Machine-learning estimates for possibly hypothetical materials (not first-principles results).

lithium tantalate (LiTaO3) (No. 160), (01-12) facet by ML-DFT-PBEsol -> ionization energy 6.81 eV
H5V3O10 (No. 2), (01-1) facet by ML-r2SCAN+rVV10 -> ionization energy 7.94 eV
Ge3(GaO3)2 (C2/m), (001) surface by ML-DFT (r2SCAN) -> ionization energy 5.66 eV
MoCu2O5 (No. 15), (010) facet by ML-DFT (r2SCAN) -> ionization energy 6.82 eV
SnHgF6 (No. 148), (01-12) facet by ML-DFT (r2SCAN) -> ionization energy 9.79 eV
BiIn6Al2Sb3Se16 (No. 107), (110) facet by ML-r2SCAN+rVV10 -> ionization energy 5.34 eV
ordered Sn0.5Si0.5O2 (No. 82), (100) facet by ML-DFT (r2SCAN) -> ionization energy 8.40 eV
Cu4HfO4 (P2/c), (10-1) surface by ML-r2SCAN+D4 -> ionization energy 4.88 eV
ordered Mg0.75Hg0.25Se (No. 9), (010) facet by ML-DFT (r2SCAN) -> ionization energy 6.32 eV
Zn4Se3Cl2 (No. 5), (100) facet by ML-r2SCAN+rVV10 -> ionization energy 6.52 eV
Sr2CaAs2 (No. 164), (01-11) facet by ML-DFT (r2SCAN) -> ionization energy 3.08 eV
PtCsF6 (No. 166), (11-1) facet by ML-DFT (r2SCAN) -> ionization energy 7.88 eV
PdCu3AlNpO6 (P6322), (10-10) surface by ML-DFT (r2SCAN) -> ionization energy 4.93 eV
double perovskite RuGdSr2O6, (10-3) facet by ML-r2SCAN+rVV10 -> ionization energy 5.04 eV
Cd4Ag7NaSi4S16 (No. 1), (011) facet by ML-r2SCAN+rVV10 -> ionization energy 5.59 eV
barium chlorate (Ba(ClO3)2) (No. 43), (010) facet by ML-DFT (r2SCAN) -> ionization energy 7.35 eV
rubidium lithium sulfate (RbLiSO4) (No. 33), (100) facet by ML-DFT (r2SCAN) -> ionization energy 5.97 eV
Ruddlesden-Popper Nb2SrRb2O7, (001) facet by ML-DFT (r2SCAN) -> ionization energy 3.76 eV
barium digermanate (BaGe2O5) (No. 2), (100) facet by ML-DFT (r2SCAN) -> ionization energy 6.41 eV
Sn2CrLa6S14 (No. 1), (110) facet by ML-DFT (r2SCAN) -> ionization energy 4.06 eV
ZnV3Mn3H6O13 (No. 2), (01-1) facet by ML-r2SCAN+rVV10 -> ionization energy 4.78 eV
ordered Ga0.5In1.5O3 (No. 206), (111) facet by ML-DFT (r2SCAN) -> ionization energy 6.39 eV
SrFe(HAsN4)(AsN4)·2H2O (No. 4), (10-2) facet by ML-r2SCAN+rVV10 -> ionization energy 5.43 eV
InBa2SbS5 (No. 62), (110) facet by ML-r2SCAN+rVV10 -> ionization energy 4.59 eV
Hf5MgBa24O36 (No. 2), (2-10) facet by ML-DFT (r2SCAN) -> ionization energy 3.25 eV
Mg9Ca6Si2Ge4N18 (No. 12), (11-2) facet by ML-DFT (r2SCAN) -> ionization energy 3.66 eV
RaCd3O4 (C2/m), (001) surface by ML-DFT (r2SCAN) -> ionization energy 3.35 eV
BaLu2Se4 (Cmcm), (100) surface by ML-DFT (r2SCAN) -> ionization energy 5.18 eV
zinc(II) sulfide (ZnS) (No. 194), (10-10) facet by ML-DFT (r2SCAN) -> ionization energy 5.95 eV
PuScO4 (No. 166), (10-11) facet by ML-DFT (r2SCAN) -> ionization energy 6.30 eV
Ba5Ni8O28 (No. 2), (001) facet by ML-DFT (r2SCAN) -> ionization energy 4.76 eV
BiTl2Br (No. 194), (0001) facet by ML-DFT (r2SCAN) -> ionization energy 4.53 eV